Surrogate-model predictions

m-ZrO2, tantalum–zirconium defect pair (Ta_{Zr}–Zr_{i}); ML-predicted DFT-HSE06; Eb (Fermi level at the conduction band minimum, energy released on pairing) 1.11 eV
bixbyite In2O3 in Ia-3, molybdenum–hydrogen defect pair (Mo_{In}–H_{i}); ML-DFT-HSE06 (remark: shallow levels aren't counted); (3+/2+) triple donor level below the conduction band 0.62 eV
cubic MgO in Fm-3m, iron–vacancy defect pair (Fe_{Mg}–Vac_{Mg}); estimated DFT-HSE06 (remark: shallow levels aren't counted); (2+/1+) double donor level below the conduction band 6.48 eV
monoclinic ordered Hf0.5Zr0.5O2 in Pc, copper–vacancy defect pair (Cu_{Hf}–Vac_{Hf}), ordered alloy phase; estimated DFT-HSE06 (remark: shallow levels aren't counted); (4-/5-) transition level above the valence band 2.3 eV
w-AlN, silicon–oxygen defect pair (Si_{Al}–O_{i}); ML-predicted DFT-HSE06; Eb ((Si_{Al}–O_{i}) (q = +1) from Si_{Al} (q = +1) + O_{i} (q = 0), energy released on pairing) 0.16 eV
cubic diamond (C), sulfur–titanium defect pair (S_{C}–Ti_{C}); ML-DFT-HSE06 (remark: shallow levels aren't counted); (2+/1+) double donor level above the valence band 1.93 eV
rhombohedral TaLiO3 in R3c, boron diffusing interstitially, q=-1; ML-DFT-HSE06; migration barrier 1.42 eV
2H-WSe2 in P63/mmc, Ca on W's site next to a vacancy of Se; ML-predicted DFT-HSE06 (remark: shallow levels aren't counted); (1-/2-) double acceptor level above the valence band 1.01 eV
α-Al2O3, tantalum–hydrogen defect pair (Ta_{Al}–H_{i}); surrogate DFT-HSE06; Eb (Fermi level at the conduction band minimum, energy released on pairing) 0.39 eV
β-Ga2O3 in C2/m, Ca on Ga's site next to interstitial Cl; ML-estimated DFT-HSE06; Eb ((Ca_{Ga}–Cl_{i}) (q = 0) from Ca_{Ga} (q = -1) + Cl_{i} (q = +1), energy released on pairing) 0.87 eV
diamond-cubic Si in Fd-3m, zirconium diffusing interstitially, q=0; estimated DFT-r2SCAN; migration barrier 2.18 eV
diamond-cubic Ge in Fd-3m, aluminum–indium defect pair (Al_{Ge}–In_{Ge}); ML-predicted DFT-HSE06; Eb (neutral pair from neutral constituents, energy released on pairing) -0.12 eV
rhombohedral perovskite AlLaO3, gallium–indium defect pair (Ga_{Al}–In_{La}); surrogate DFT-HSE06; Eb ((Ga_{Al}–In_{La}) (q = +2) from Ga_{Al} (q = +1) + In_{La} (q = +1), energy released on pairing) 0.13 eV
monoclinic ZnGaInO4 in P2/m, silicon–vacancy defect pair (Si_{Ga}–Vac_{In}), ordered alloy phase; ML-estimated DFT-HSE06 (remark: shallow levels aren't counted); (2+/1+) double donor level above the valence band 0.03 eV
4H-SiC, cadmium dopant on a silicon site neighboring a vanadium dopant on a silicon site; surrogate DFT-HSE06 (remark: shallow levels aren't counted); (1-/2-) double acceptor level above the valence band 2 eV
monoclinic HfO2 in P21/c, S on O's site next to interstitial Ni; ML-DFT-HSE06; Eb ((S_{O}–Ni_{i}) (q = +6) from S_{O} (q = +4) + Ni_{i} (q = +2), energy released on pairing) -1.19 eV
zinc-blende GaP, carbon–vacancy defect pair (C_{P}–Vac_{Ga}); ML-predicted DFT-HSE06 (remark: shallow levels aren't counted); (1+/0) donor level below the conduction band 1.81 eV
wurtzite GaN, fluorine–lithium defect pair (F_{i}–Li_{i}); surrogate DFT-HSE06 (remark: shallow levels aren't counted); (2+/0) transition level above the valence band 0.28 eV
CaF2 in Fm-3m, Li on Ca's site next to Sc on Ca's site; ML-estimated DFT-HSE06; Eb ((Li_{Ca}–Sc_{Ca}) (q = -1) from Li_{Ca} (q = -1) + Sc_{Ca} (q = 0), energy released on pairing) 0.16 eV
cubic CdTe, phosphorus–tantalum defect pair (P_{Te}–Ta_{Cd}); surrogate DFT-HSE06; Eb ((P_{Te}–Ta_{Cd}) (q = 0) from P_{Te} (q = -1) + Ta_{Cd} (q = +1), energy released on pairing) 0.5 eV
zinc-blende SiGe in F-43m, B on Si's site next to Ga on Ge's site, an ordered alloy; ML-predicted DFT-HSE06; Eb ((B_{Si}–Ga_{Ge}) (q = -2) from B_{Si} (q = -1) + Ga_{Ge} (q = -1), energy released on pairing) -0.5 eV
hexagonal BN, lanthanum–nitrogen defect pair (La_{B}–N_{B}); ML-predicted DFT-HSE06 (remark: shallow levels aren't counted); (2+/1+) double donor level above the valence band 0.89 eV
2H-WS2, scandium–vacancy defect pair (Sc_{W}–Vac_{W}); ML-predicted DFT-HSE06; Eb (neutral pair from neutral constituents, energy released on pairing) 1.12 eV
cubic Sc2O3, arsenic–zirconium defect pair (As_{O}–Zr_{Sc}); ML-estimated DFT-HSE06 (remark: shallow levels aren't counted); (2+/0) transition level above the valence band 2.28 eV
β-Si3N4 in P63/m, Hf on Si's site next to S on N's site; surrogate DFT-HSE06 (remark: shallow levels aren't counted); (0/1-) acceptor level above the valence band 4.05 eV
cubic Y2O3 in Ia-3, beryllium–gallium defect pair (Be_{Y}–Ga_{O}); estimated DFT-HSE06 (remark: shallow levels aren't counted); (4+/2+) transition level above the valence band 2.03 eV